## tantalum pentoxide (110) [C2/c] with a Nb3Te(111) [Pm-3n] overlayer
ML-r2SCAN+rVV10 with HSE06 band edges results
remark: this method failed a lab check
p-type Schottky barrier: 4.01 eV

## ScGaCO(10-11) [R-3m] with a NdPt2(110) [Fd-3m] overlayer
ML-r2SCAN+rVV10 with HSE06 band edges results
remark: this method failed a lab check; 4f levels left out
p-type Schottky barrier: 0.40 eV

## copper aluminum disulfide (101) [I-42d] with a tungsten carbide (10-11) [P-6m2] overlayer
ML-r2SCAN+rVV10 with HSE06 band edges results
remark: this method failed a lab check
p-type Schottky barrier: 1.50 eV

## hafnium disulfide (0001) [P-3m1] with a NdCd(111) [Pm-3m] overlayer
ML-r2SCAN+rVV10 with HSE06 band edges results
remark: this method failed a lab check; 4f levels left out
p-type Schottky barrier: 1.58 eV

## indium monoselenide (0001) [P-6m2] with a TbHg(100) [Pm-3m] overlayer
ML-r2SCAN+rVV10 with HSE06 band edges results
remark: this method failed a lab check; 4f levels left out
p-type Schottky barrier: 0.39 eV

## indium phosphide (110) [F-43m] with a Co2FeAl(110) [Fm-3m] overlayer
ML-r2SCAN+rVV10 with HSE06 band edges results
remark: this method failed a lab check
p-type Schottky barrier: 1.29 eV

## copper indium diselenide (110) [I-42d] with a PdCoO2(0001) [R-3m] overlayer
ML-r2SCAN+rVV10 with HSE06 band edges results
remark: this method failed a lab check
p-type Schottky barrier: 0.81 eV

## P63/mmc Ti3Al(10-10) on P21/m V2O5(001)
ML-r2SCAN+rVV10 with HSE06 band edges results
remark: this method failed a lab check
p-type Schottky barrier: 2.57 eV

## cadmium oxide (100) [Fm-3m] with a TiGa3(112) [I4/mmm] overlayer
ML-r2SCAN+rVV10 with HSE06 band edges results
remark: this method failed a lab check
p-type Schottky barrier: 2.06 eV

## Bi2Se3O10(11-1) [C2/c] with an aluminum(100) [Fm-3m] overlayer
ML-r2SCAN+rVV10 with HSE06 band edges results
remark: this method failed a lab check
p-type Schottky barrier: 3.64 eV

## Cu2CdSiTe4(001) [I-42m] with an ErMg(100) [Pm-3m] overlayer
ML-r2SCAN+rVV10 with HSE06 band edges results
remark: this method failed a lab check; 4f levels left out
p-type Schottky barrier: 0.41 eV

## CaMg2As2(0001) [P-3m1] with a NiMnSb(111) [F-43m] overlayer, coincidence cell 2
ML-r2SCAN+rVV10 with HSE06 band edges results
remark: this method failed a lab check
p-type Schottky barrier: 0.91 eV